A fitted model's guesses (not calculations).

When the Cr(110)/rock salt-structured ZrC(110) interface is calculated with ML-r2SCAN+rVV10 (remark: this method failed a lab check), the W_sep is 4.4 J/m². We ran ML-r2SCAN+rVV10 on Fe(110) on N-ended Ti3AlN(111) (antiperovskite structure) (remark: this method failed a lab check) and found that its W_sep is 4.2 J/m². When the Cu(111)/Co2Si-structured Ni2Si(100) interface is calculated with ML-r2SCAN+rVV10 (remark: this method failed a lab check), the W_sep is 3.2 J/m². When Zn(0001) on MgSiN2(010) (β-NaFeO2 structure) is calculated with ML-r2SCAN+rVV10 (remark: this method failed a lab check), the W_sep is 1.0 J/m². We ran ML-r2SCAN+rVV10 on Fe(110) on B-ended HfB2(0001) (aluminium diboride structure) (remark: this method failed a lab check) and found that its W_sep is 5.5 J/m². We ran ML-r2SCAN+rVV10 on Hf(0001) on Hf-ended SrHfO3(101) (orthorhombic perovskite structure) (remark: this method failed a lab check) and found that its W_sep is 2.0 J/m². We ran ML-r2SCAN+rVV10 on the Pb(111)/orthorhombic perovskite-structured YAlO3(100) interface (remark: this method failed a lab check) and found that its W_sep is 0.6 J/m². We ran ML-r2SCAN+rVV10 on the RuAl(110)/lithium niobate-structured LiNbO3(11−20) interface (remark: this method failed a lab check) and found that its W_sep is 1.5 J/m². When the Al3Sc(111)/TaN(10−11) (ε-TaN type) interface is calculated with ML-r2SCAN+rVV10 (remark: this method failed a lab check), the W_sep is 2.7 J/m². When the RuAl(110)/Zr-terminated aluminium diboride-structured ZrB2(0001) interface is calculated with ML-r2SCAN+rVV10 (remark: this method failed a lab check), the W_sep is 4.8 J/m². When the Rh(111)/β-NaFeO2-structured LiGaO2(010) interface is calculated with ML-r2SCAN+rVV10 (remark: this method failed a lab check), the W_sep is 1.6 J/m². When the Ni(111)/rock salt-structured TiC(001) interface is calculated with ML-r2SCAN+rVV10 (remark: this method failed a lab check), the W_sep is 3.4 J/m². When the Ca(111)/FeSi-structured CoSi(110) interface is calculated with ML-r2SCAN+rVV10 (remark: this method failed a lab check), the W_sep is 2.4 J/m². When the RuAl(110)/C-terminated ζ-Fe2N-structured W2C(110) interface is calculated with ML-r2SCAN+rVV10 (remark: this method failed a lab check), the W_sep is 3.7 J/m². When the CuZn(110)/Sn-terminated orthorhombic perovskite-structured SrSnO3(010) interface is calculated with ML-r2SCAN+rVV10 (remark: this method failed a lab check), the W_sep is 1.5 J/m². When the Ir(001)/rhombohedral trifluoride-structured AlF3(10−10) interface is calculated with ML-r2SCAN+rVV10 (remark: this method failed a lab check), the W_sep is 0.3 J/m². When the Al3Sc(111)/TiO2-terminated cubic perovskite-structured SrTiO3(001) interface is calculated with ML-r2SCAN+rVV10 (remark: this method failed a lab check), the W_sep is 1.5 J/m². When Ba(110) on BeO(10−10) (wurtzite structure) is calculated with ML-r2SCAN+rVV10 (remark: this method failed a lab check), the W_sep is 0.6 J/m². We ran ML-r2SCAN+rVV10 on the Ni(001)/Mg-terminated cubic perovskite-structured KMgF3(001) interface (remark: this method failed a lab check) and found that its W_sep is 0.7 J/m². We ran ML-r2SCAN+rVV10 on the Pd(111)/Ti-terminated 211 MAX-structured Ti2AlN(0001) interface (remark: this method failed a lab check) and found that its W_sep is 5.8 J/m². We ran ML-r2SCAN+rVV10 on the W(110)/zabuyelite-structured Li2CO3(001) interface (remark: this method failed a lab check) and found that its W_sep is 0.5 J/m². We ran ML-r2SCAN+rVV10 on the Ti(0001)/rutile-structured RuO2(110) interface (remark: this method failed a lab check) and found that its W_sep is 6.0 J/m². We ran ML-r2SCAN+rVV10 on Rh(111) on IrSi(010) (MnP structure) (remark: this method failed a lab check) and found that its W_sep is 4.5 J/m². When W(110) on SrO-ended SrTiO3(001) (cubic perovskite structure) is calculated with ML-r2SCAN+rVV10 (remark: this method failed a lab check), the W_sep is 1.2 J/m².